Estimated by a model fitted to DFT

Task: estimate the ML-r²SCAN+rVV10 result for Ca4As2O(001) [I4/mmm] on an AgScO2(01-12) [R-3m] substrate.
Answer: work of separation 1.07 J/m²

Q: What does ML-r²SCAN+rVV10 give for Ru(0001) on W-terminated W2B(001) (CuAl2 type) (remark: this method has passed no lab check, and failed one on pairs that react)?
A: The work of separation is 6.23 J/m².

Q: What does ML-r²SCAN+rVV10 give for P4/mmm BaNb7O9(001) on I4/mmm BaO2(001) (remark: this method failed a lab check: work of separation)?
A: The work of separation is 0.94 J/m².

Task: estimate the ML-r²SCAN+rVV10 result for TiH2(101) [I4/mmm] on a HoAs(100) [Fm-3m] substrate.
Answer: work of separation 1.21 J/m²

Task: estimate the ML-r²SCAN+rVV10 result for Nb(100) [Im-3m] on a NbRh3(111) [Pm-3m] substrate.
Answer: work of separation 4.55 J/m²

Task: estimate the ML-r²SCAN+rVV10 result for Cu3Au(111) [Pm-3m] on a CaZn2P2(0001) [P-3m1] substrate (remark: this method failed a lab check: work of separation).
Answer: work of separation 1.5 J/m²

Task: estimate the ML-r²SCAN+rVV10 result for Zn(0001) on TiAl-ended Ti3AlC(111) (antiperovskite structure) (remark: this method has passed no lab check, and failed one on pairs that react).
Answer: work of separation 2.73 J/m²

Q: What does ML-r²SCAN+rVV10 give for IrO2(100) [P42/mnm] on a V2C(111) [Pbcn] substrate?
A: The work of separation is 5.23 J/m².

Q: What does ML-r²SCAN+rVV10 give for YRh2(110) [Fd-3m] on a GaP(100) [F-43m] substrate (remark: this method failed a lab check: work of separation)?
A: The work of separation is 3.31 J/m².

Task: estimate the ML-r²SCAN+rVV10 result for TaAs2(20-1) [C2/m] on a V3B4(001) [Immm] substrate.
Answer: work of separation 3.49 J/m²

Task: estimate the ML-r²SCAN+rVV10 result for Fm-3m ScSb(100) on Immm K2PtS2(011) (remark: this method failed a lab check: work of separation).
Answer: work of separation 0.35 J/m²

Task: estimate the ML-r²SCAN+rVV10 result for MnAl(001) [P4/mmm] on a SnF3(100) [Fm-3m] substrate (remark: this method failed a lab check: work of separation).
Answer: work of separation 1.41 J/m²

Q: What does ML-r²SCAN+rVV10 give for P63/mmc Cd(0001) on R-3m RbTmS2(0001) (remark: this method failed a lab check: work of separation)?
A: The work of separation is 0.25 J/m².

Task: estimate the ML-r²SCAN+rVV10 result for PbS(100) [Fm-3m] on a CdSe(110) [F-43m] substrate.
Answer: work of separation 0.52 J/m²

Q: What does ML-r²SCAN+rVV10 give for HfO2(001) [P42/nmc] on a Bi12GeO20(100) [I23] substrate?
A: The work of separation is 1.52 J/m².

Task: estimate the ML-r²SCAN+rVV10 result for I4/m Ti5Se4(100) on Fm-3m DyH2(111).
Answer: work of separation 1.06 J/m²

Task: estimate the ML-r²SCAN+rVV10 result for RbHgF3(110) [Pm-3m] on a Na3OCl(110) [Pm-3m] substrate.
Answer: work of separation 1.33 J/m²

Q: What does ML-r²SCAN+rVV10 give for V2AlC(0001) [P63/mmc] on a Cs2S(100) [Pnma] substrate (remark: this method failed a lab check: work of separation)?
A: The work of separation is 0.57 J/m².

Q: What does ML-r²SCAN+rVV10 give for F-43m AlAs(111)B on P-3m1 Nd2O3(0001)?
A: The work of separation is 1.33 J/m².

Q: What does ML-r²SCAN+rVV10 give for CuAlS2(103) [I-42d] on a Ba4Sb2O(101) [I4/mmm] substrate?
A: The work of separation is 1.53 J/m².

Q: What does ML-r²SCAN+rVV10 give for Pd(001) on La2SiO5(−101) (X1 oxyorthosilicate type) (remark: this method failed a lab check: a work of adhesion's change between two substrates)?
A: The work of separation is 1.17 J/m².

Task: estimate the ML-r²SCAN+rVV10 result for V3Si(110) [Pm-3n] on an Yb(111) [Fm-3m] substrate.
Answer: work of separation 2.62 J/m²

Q: What does ML-r²SCAN+rVV10 give for AgMg(110) on KCl(110) (rock salt type) (remark: this method failed a lab check: a work of adhesion's change between two substrates)?
A: The work of separation is 0.37 J/m².

Task: estimate the ML-r²SCAN+rVV10 result for Os(0001) on S-ended Ti2SC(0001) (211 MAX structure) (remark: this method has passed no lab check, and failed one on pairs that react).
Answer: work of separation 2.47 J/m²

Task: estimate the ML-r²SCAN+rVV10 result for Te4O9(0001) [R-3] on a SnSe(100) [Pnma] substrate.
Answer: work of separation 0.37 J/m²

Q: What does ML-r²SCAN+rVV10 give for Cu3Ge(001) [Pmmn] on a HfIr3(110) [Pm-3m] substrate?
A: The work of separation is 3.9 J/m².

Task: estimate the ML-r²SCAN+rVV10 result for MoSi2(101) [I4/mmm] on a Hf5Te4(110) [I4/m] substrate.
Answer: work of separation 1.61 J/m²

Q: What does ML-r²SCAN+rVV10 give for Ir3Si(110) [I4/mcm] on a CoGa(110) [Pm-3m] substrate?
A: The work of separation is 4.44 J/m².

Q: What does ML-r²SCAN+rVV10 give for YH2(111) [Fm-3m] on a GaN(100) [F-43m] substrate (remark: this method failed a lab check: work of separation)?
A: The work of separation is 3.18 J/m².

Q: What does ML-r²SCAN+rVV10 give for PrHg(110) [Pm-3m] on a BaSb2O6(10-11) [P-31m] substrate (remark: this method failed a lab check: work of separation)?
A: The work of separation is 2.59 J/m².

Task: estimate the ML-r²SCAN+rVV10 result for Fd-3m NdPt2(100) on Fm-3m InTe(100).
Answer: work of separation 1.79 J/m²

Q: What does ML-r²SCAN+rVV10 give for K(110) on HfC(110) (rock salt type) (remark: this method has passed no lab check, and failed one on pairs that react)?
A: The work of separation is 1.17 J/m².